# Neural-network predictions (not calculations)

formula  space group  theory  Young's modulus E [GPa]
In$_{2}$Sb$_{4}$ScY  P2/m  ML-r2SCAN+rVV10  69
Cr$_{2}$Ge$_{4}$SrY  Amm2  ML-r2SCAN  105
AlB$_{4}$Cr$_{3}$  I222  ML-r2SCAN  471
CuLa$_{2}$Se$_{5}$Sr  I4/mcm  ML-r2SCAN  58